Estimated by a model fitted to DFT

Task: estimate the ML-predicted HSE06 result for the Y_Ga–H_i center in wurtzite GaN [P63mc].
Answer: complex binding energy for Fermi level at the conduction band minimum (positive if bound) 0.55 eV

Task: estimate the ML-HSE06 result for the N_Si–Sc_C center in 4H-CSi.
Answer: complex binding energy for (N_Si-Sc_C) (q = +1) formed from N_Si (q = +1) + Sc_C (q = 0) (positive if bound) 2.56 eV

Task: estimate the estimated HSE06 result for the C_i–Na_i center in zinc-blende SeZn [F-43m].
Answer: complex binding energy for (C_i-Na_i) (q = +2) formed from C_i (q = +1) + Na_i (q = +1) (positive if bound) -0.08 eV

Q: What does ML-estimated HSE06 give for the Ga_Al–Mn_Al center in wurtzite AlN?
A: The complex binding energy for (Ga_Al-Mn_Al) (q = 0) formed from Ga_Al (q = 0) + Mn_Al (q = 0) (positive if bound) is 0.01 eV.

Q: What does estimated HSE06 give for the Y_Si–Li_i center in α-quartz O2Si [P3221]?
A: The complex binding energy for Fermi level in the middle of the gap (positive if bound) is 1.51 eV.

Q: What does ML-predicted HSE06 give for the As_Si–Pd_Si center in diamond cubic Si [Fd-3m]?
A: The complex binding energy for (As_Si-Pd_Si) (q = 0) formed from As_Si (q = +1) + Pd_Si (q = -1) (positive if bound) is 0.77 eV.

Q: What does estimated HSE06 give for the Si_Hf–Te_O center in ordered Hf0.5Zr0.5O2 [Pc] (chemically ordered alloy)?
A: The complex binding energy for (Si_Hf-Te_O) (q = +8) formed from Si_Hf (q = +1) + Te_O (q = +6) + h⁺ (positive if bound) is 2.63 eV.

Task: estimate the estimated HSE06 result for the Se_O–Li_i center in c-In2O3.
Answer: complex binding energy for (Se_O-Li_i) (q = +1) formed from Se_O (q = 0) + Li_i (q = +1) (positive if bound) 0.1 eV

Q: What does surrogate HSE06 give for the Be_In–O_i center in CuAu-I ordered In0.5Ga0.5As [P-4m2] (chemically ordered alloy)?
A: The complex binding energy for neutral pair from neutral constituents (positive if bound) is 0.45 eV.

Q: What does surrogate HSE06 give for Li on Y's site next to a vacancy of O in cubic Y2O3 [Ia-3]?
A: The complex binding energy for neutral pair from neutral constituents (positive if bound) is 6.93 eV.

Q: What does surrogate HSE06 give for the Si_O–Ti_Zr center in monoclinic O2Zr?
A: The complex binding energy for neutral pair from neutral constituents (positive if bound) is 1.22 eV.

Task: estimate the ML-estimated HSE06 result for the B_Hf–Si_Hf center in monoclinic HfO2 [P21/c].
Answer: complex binding energy for (B_Hf-Si_Hf) (q = -3) formed from B_Hf (q = -1) + Si_Hf (q = -2) (positive if bound) 0.52 eV

Q: What does ML-HSE06 give for B on Ga's site next to Zn on Ga's site in zinc-blende GaP [F-43m]?
A: The complex binding energy for Fermi level at the conduction band minimum (positive if bound) is 0.03 eV.

Q: What does surrogate HSE06 give for the N_O–S_O center in wurtzite OZn [P63mc]?
A: The complex binding energy for Fermi level in the middle of the gap (positive if bound) is 0.19 eV.

Q: What does surrogate HSE06 give for the Be_Si–La_Zr center in O4SiZr [I41/amd]?
A: The complex binding energy for neutral pair from neutral constituents (positive if bound) is 1.31 eV.

Q: What does ML-estimated HSE06 give for Ag on Ga's site next to Li on Ga's site in zinc-blende GaAs [F-43m]?
A: The complex binding energy for (Ag_Ga-Li_Ga) (q = -3) formed from Ag_Ga (q = -1) + Li_Ga (q = -2) (positive if bound) is -0.33 eV.

Q: What does ML-estimated HSE06 give for the Re_Ga–Y_Zn center in InGaZnO4 (indium gallium zinc oxide) [P2/m] (chemically ordered alloy)?
A: The complex binding energy for Fermi level at the valence band maximum (positive if bound) is -1.14 eV.

Q: What does ML-HSE06 give for the Se_O–Y_Ga center in monoclinic Ga2O3?
A: The complex binding energy for neutral pair from neutral constituents (positive if bound) is -0.26 eV.

Q: What does surrogate HSE06 give for the Bi_C–Cu_i center in cubic diamond (C)?
A: The complex binding energy for neutral pair from neutral constituents (positive if bound) is 2.06 eV.

Task: estimate the estimated HSE06 result for N on P's site next to a vacancy of P in zinc-blende InP [F-43m].
Answer: complex binding energy for Fermi level in the middle of the gap (positive if bound) 0.14 eV

Q: What does surrogate HSE06 give for the C_i–H_i center in zinc-blende SZn?
A: The complex binding energy for neutral pair from neutral constituents (positive if bound) is 2.32 eV.

Task: estimate the surrogate HSE06 result for the Ga_La–Ga_La center in hexagonal La2O3 [P-3m1].
Answer: complex binding energy for (Ga_La-Ga_La) (q = +1) formed from Ga_La (q = 0) + Ga_La (q = +1) (positive if bound) 0.28 eV

Task: estimate the ML-estimated HSE06 result for Te on O's site next to interstitial Ni in alpha-Al2O3 [R-3c].
Answer: complex binding energy for Fermi level at the valence band maximum (positive if bound) -2.46 eV

Q: What does surrogate HSE06 give for the Ca_Sn–N_O center in cassiterite (O2Sn)?
A: The complex binding energy for Fermi level in the middle of the gap (positive if bound) is 1.52 eV.

Q: What does surrogate HSE06 give for the Cl_N–O_i center in hexagonal BN?
A: The complex binding energy for neutral pair from neutral constituents (positive if bound) is 5.39 eV.

Task: estimate the ML-HSE06 result for the P_Se–Ti_W center in 2H-Se2W.
Answer: complex binding energy for (P_Se-Ti_W) (q = -1) formed from P_Se (q = -1) + Ti_W (q = 0) (positive if bound) 0.06 eV

Task: estimate the estimated HSE06 result for the Be_Si–F_i center in zinc-blende Si0.5Ge0.5 (chemically ordered alloy).
Answer: complex binding energy for Fermi level at the conduction band minimum (positive if bound) -0.31 eV

Q: What does ML-predicted HSE06 give for the La_Si–Mn_Si center in beta-N4Si3?
A: The complex binding energy for (La_Si-Mn_Si) (q = -2) formed from La_Si (q = -1) + Mn_Si (q = -1) (positive if bound) is -0.23 eV.

Q: What does ML-HSE06 give for the In_Si–Si_Hf center in zircon-type HfO4Si?
A: The complex binding energy for (In_Si-Si_Hf) (q = 0) formed from In_Si (q = 0) + Si_Hf (q = 0) (positive if bound) is 1.32 eV.

Task: estimate the surrogate HSE06 result for the In_Ti–Sc_Ti center in tetragonal O3SrTi [I4/mcm].
Answer: complex binding energy for (In_Ti-Sc_Ti) (q = -1) formed from In_Ti (q = -1) + Sc_Ti (q = -1) + h⁺ (positive if bound) 0 eV